Surrogate-model predictions for known or invented materials (not first-principles results):

Calculations on a scandium self-interstitial in Sc₆WO₁₂ (space group R3̄) (in the growth that favours it most) with ML-r²SCAN+rVV10 with HSE06 band edges (remark: further charges may be stable) yield a formation energy with Fermi level in mid gap of 0.8 eV. Calculations on Ta₃Mo₂Ir (space group P4/mmm) with ML-r²SCAN yield an estimated band gap of 0.0 eV. Calculations on hafnium zirconium lanthanum oxynitride glass (Zr/(Hf+Zr+La) = 0.36, La/(Hf+Zr+La) = 0.25, N/(N+O) = 0.23) with ML-r²SCAN with HSE06's shift (remark: a learned potential made the glass; this method failed a lab check) yield an estimated Tauc gap of 3.6 eV. With ML-r²SCAN, we obtain for a single hafnium impurity atom in Ca (space group Im3̄m) a heat of solution from its element of 1.3 eV. With ML-r²SCAN+rVV10, we obtain for PaOs3Ga (space group P63/mmc) an estimated band gap of 0.0 eV. With ML-r²SCAN+rVV10, we obtain for ThGdNS₂ (space group P6̄m2) an estimated band gap of 1.9 eV. Calculations on ordered CdTe₀.₂Se₀.₈ (space group R3m) with ML-r²SCAN yield a static dielectric constant of 10. With ML-r²SCAN on a learned potential's paths, we obtain for aluminum vacancy hopping in ordered YPt₂In₀.₅Al₀.₅ (space group P3̄m1) (path: the easiest) a migration barrier of 1.8 eV. Calculations on the (11-20) surface of Mg2GeO4 (space group P-3m1) with ML-r²SCAN yield a surface energy of 1.5 J/m2. Calculations on Li₃LaZr₃Bi₂S₁₂ (space group Pc) with ML-r²SCAN yield an estimated band gap of 1.5 eV. With ML-r²SCAN, quasi-harmonic to first order, we obtain for SrLa₂ThSb₃ (space group Fm3̄m) a mean linear thermal expansion at 300 K by r2SCAN of 11 10⁻⁶/K. Calculations on the (10-12) surface of Y3Hg2Se (space group P-3m1) with ML-r²SCAN yield a work function of 3.4 eV. With ML-r²SCAN, we obtain for BaLaN₄ (space group C2) a resistivity at 300 K of 39 μΩ cm. Calculations on Ga3ScN4 (space group Pm) (at 300 K) with ML-r²SCAN yield an isotopically pure lattice thermal conductivity of 76 W/(m K). Calculations on CrSnSbO₆ (space group P4₂nm) with ML-r²SCAN+U yield an electron effective mass of 0.4 m_e. With ML-r²SCAN, we obtain for P₀.₅Sb₀.₃₄Si₀.₁₆ glass (remark: a learned potential made the glass) a static dielectric constant of 20.